Estimates, from a fitted model

Table. ML-estimated band gap [eV].
CsEuBr0.3Cl2.7: 2.97
Sn2BiO2I3: 1.55
Cs6Ga3AgSe8: 2.49
Si0.931Sn0.069: 0.91
Ga6Hg2Se2S9: 2.64
MnC2O2N1.92I0.08: 4.51
SrSn(AsO4)2: 4.00
Sn0.33In0.67Bi2Te4: 0.27
Rb3Sm2LuTe6: 2.16
Sr2CeNbO6: 2.06
Li5.75K0.25MgCl8: 8.21
SnS0.1O1.9: 3.56
AgCdP: 0.51
BiKOS (space group P4/nmm): 1.64
Li3ScWCl4O16: 4.81
Cd3H8C14S6N9.7O0.3: 3.26